Note: every value here is a machine-learned estimate of the named method's result; none was calculated or measured. Some random noise has been added.

[estimated r2SCAN] The interfacial segregation energy (energy at the preferred interface site, taking the semiconductor interior as zero) for the Sc_i defect at the Si(111) face beneath a layer of VIr3 (relaxed from COD 1538096) (remark: an idealized interface) is -3.31 eV.
We report the estimated HSE06 neutral-pair binding energy (positive when the pair is more stable than its separate neutral parts) for one Ba atom in place of a host Si atom and Zn at a site normally held by Si in adjacent positions in the SiGe (F-43m) lattice as about 0.73 eV.
We consider Tl(0001) on Al-ended aluminium diboride-type AlB2(0001) with Mn at 11.5 atoms per nm² between them (remark: not checked against measurements), for which the estimated r2SCAN relaxed work of separation is 2.04 J/m².
The estimated r2SCAN value of the interfacial work of separation for TiN(001) (rock salt structure) covered first with P at 1/2 monolayer coverage and then with La(111) (remark: not checked against measurements) is 0.8 J/m2.
In the estimated HSE06 description of H at an interstitial site and H on the O sublattice side by side in Sc2O3 (Ia-3), the complex binding energy (sum of the two neutral formation energies minus that of the neutral pair) is about 2.0 eV.
Estimated HSE06 predicts the pair stabilization energy (energy saved by combining two neutral defects into a neutral complex) for a pair of adjacent defects in Y2O3 (Ia-3) comprising one C atom in place of a host O atom and the Ni_i defect to be 5.33 eV.
Modelling the nearest-neighbour pair of the Sc interstitial and one P atom in place of a host N atom in bulk hexagonal BN with estimated HSE06, one finds that the pair dissociation energy (energy needed to split the neutral pair into isolated neutral defects) is 1.4 eV.
In this work, the minimum segregation energy (interface minus semiconductor interior, at the most favourable site) for one Al atom in an interstitial position at an interface site in the Y3Si5/SiGe(001) stack (remark: an idealized interface) at the estimated r2SCAN level is -2.22 eV.
For a single As atom replacing S immediately neighbouring Li on the Mo sublattice in bulk 2H-MoS2, the binding energy (neutral pair relative to its separate neutral parts, positive if bound) at the estimated HSE06 level of theory is 0.6 eV.
Evaluating the relaxed film-substrate work of separation for the Sb(0001)/C40-type TaSi2(10-11) junction incorporating 12.2 H atoms per square nanometre (remark: this method has passed no lab check, and failed one on pairs that react) with estimated r2SCAN+rVV10 gives about 0.3 J/m2.
The binding energy for interstitial Ni with one Ag atom in place of a host Ge atom as its nearest neighbour in germanium (remark: all defects neutral), according to estimated HSE06, is about 1.6 eV.
Here the pair stabilization energy (energy saved by combining two neutral defects into a neutral complex) for a defect pair in monolayer MoTe2 with a single Mo vacancy next to As occupying one Mo site is given by estimated HSE06 as about 0.63 eV.
With the estimated HSE06 functional, the neutral binding energy (referenced to the two isolated neutral defects, positive if pairing is favoured) for Mn at a site normally held by Ga as a nearest neighbour of a single Cu interstitial in zinc-blende GaSb works out to about 0.8 eV.
For a system consisting of Mo (bcc) on SiGe(110) with the Zn_i defect at the interface (remark: an idealized interface), the estimated r2SCAN interface segregation energy is about -2.37 eV.
The table lists the estimated HSE06 pair binding energy (neutral charge states, negative if unbound) for one Au atom in place of a host Si atom immediately neighbouring O on a host lattice site in Si as 1.55 eV.
The estimated HSE06 result for the binding energy of the first-neighbour pair formed by interstitial Co and the Pt_i defect in ZrO2 (remark: all defects neutral) is -0.4 eV.
